Surrogate-model predictions

ML-DFT-HSE06 predicts that a defect pair of a magnesium substitutional on gallium and the cobalt interstitial (Mg_Ga–Co_i) in monoclinic gallium oxide has an E_bind (Mg_Ga (q = -1) + Co_i (q = +2) ⇌ (Mg_Ga–Co_i) (q = +1), positive = bound) of 1.11 eV.
ML-predicted DFT-HSE06 gives a defect pair of a sulfur substitutional on oxygen and a tin substitutional on hafnium (S_O–Sn_Hf) in hafnon (hafnium silicate) an E_bind (Fermi energy at the conduction band edge, positive = bound) of 0.21 eV.
ML-predicted DFT-HSE06 predicts that Mg on Si's site next to interstitial N in diamond cubic Si [Fd-3m] has an E_bind (Mg_Si (q = -1) + N_i (q = 0) ⇌ (Mg_Si–N_i) (q = -1), positive = bound) of 1.78 eV.
ML-predicted DFT-HSE06 predicts that a defect pair of a silicon substitutional on boron and a tungsten substitutional on boron (Si_B–W_B) in zinc-blende boron nitride has an E_bind (Si_B (q = +1) + W_B (q = -1) ⇌ (Si_B–W_B) (q = 0), positive = bound) of 1.29 eV.